Task: estimate the ML-r2SCAN on a learned potential's paths result for Pd vacancy migration in BaSrMgPd in R3m, rhombohedral (path: the easiest).
Answer: migration barrier 1.22 eV

Q: What does ML-r2SCAN on a learned potential's paths give for Au interstitial migration in Sr8PtAu2 in C2/m, monoclinic (path: the easiest)?
A: The migration barrier is 0.60 eV.

Task: estimate the ML-r2SCAN on a learned potential's paths result for P vacancy migration in Ag7PS6 in P213, cubic (ion charge: 1, path: the easiest).
Answer: migration barrier 1.27 eV

Q: What does ML-r2SCAN on a learned potential's paths give for Rb interstitial migration in RbSrP3O9 in P-6c2, hexagonal (ion charge: 1, path: the easiest)?
A: The migration barrier is 1.11 eV.

Task: estimate the ML-r2SCAN on a learned potential's paths result for Ta vacancy migration in Ta5Sb2C3 in R-3m, rhombohedral (path: the easiest).
Answer: migration barrier 3.04 eV

Task: estimate the ML-r2SCAN on a learned potential's paths result for P vacancy migration in ThRu2P2 in P3221, trigonal (ion charge: 2, path: the easiest).
Answer: migration barrier 1.94 eV

Task: estimate the ML-HSE06 on a learned potential's paths result for Ca vacancy migration in CaNb2O6 in Pbcn, orthorhombic (ion charge: 2, path: the easiest).
Answer: migration barrier 1.55 eV

Task: estimate the ML-r2SCAN on a learned potential's paths result for S vacancy migration in Sc3CoAlS7 in P63, hexagonal (ion charge: -2, path: the easiest).
Answer: migration barrier 1.09 eV